Properties predicted by machine learning for real and hypothetical materials (not first-principles results):

ML-r²SCAN+rVV10 run on Ti4In15Hg7Se22 in R-3m, (11-23) surface finished: surface energy σ = 0.41 J/m2
ML-r²SCAN+rVV10 run on monoclinic Sn3SeS3 in P2_1/m, (100) surface plane finished: work function φ = 4.97 eV
ML-r²SCAN+rVV10 run on film of BaPd (010) on Ag2ZnSnS4 (001) (remark: this method failed a lab check) finished: interface separation energy = 1.42 J/m2
ML-r²SCAN+rVV10 run on Ce (111)/Pt-terminated PtCoO2 (0001) stack (remark: this method failed a lab check) finished: work of interfacial separation per unit area = 5.59 J/m2
ML-r²SCAN+rVV10 run on glassy tantalum bismuth oxide (Bi/(Ta+Bi) = 0.19) (remark: a learned potential made the glass) finished: elastic modulus = 82 GPa
ML-r²SCAN run on cubic NpCo2 in Fd-3m finished: estimated E_gap = 0.00 eV
ML-HSE run on rhombohedral YBiSeS2 in R3m finished: estimated E_gap = 1.96 eV
ML-r²SCAN run on orthorhombic Sc6HfZr2 in Amm2, (111) surface plane finished: work function φ = 3.55 eV
ML-r²SCAN+rVV10 with HSE06 band edges run on monolayer TiS3 on AuAl2(111) (remark: this method failed a lab check) finished: electron Schottky barrier = 0.13 eV
ML-r²SCAN run on orthorhombic LaTaB4 in Pbam finished: ħω_p (r²SCAN) = 2.46 eV
ML-r²SCAN run on tetragonal LaPd2Si2 in I4/mmm, (103) surface plane finished: work function φ = 3.73 eV
an ML model of the study of a defect (r²SCAN, against HSE06's band edges) run on tetragonal SrNdAlGeO6 in P4/n, hydrogen interstitial defect (H_i) (remark: further charges may be stable) finished: defect formation energy E_f (EF at midgap, most favorable chemical potentials) = 1.69 eV
ML-r²SCAN+rVV10 run on glassy Ta–Se–S (52 at.% Ta, 21 at.% Se and 27 at.% S) (remark: a learned potential made the glass) finished: energy of formation from the elements = -0.68 eV/atom
ML-r²SCAN+rVV10 with HSE06 band edges run on Sb2Se3 (100)/Si2CN4 (100) interface finished: valence-band offset (Sb2Se3 minus Si2CN4) = 1.29 eV
ML-HSE06 + SOC run on interface of In0.375Ga0.625As0.0625Sb0.9375 with InxAl1−xSb (x = 0.125), pseudomorphic on GaSb(001) (remark: this method failed a lab check) finished: valence-band offset (In0.375Ga0.625As0.0625Sb0.9375 minus In0.125Al0.875Sb) = 0.41 eV
ML-r²SCAN run on PSbO5 in P-3 finished: static dielectric constant κ = 7.1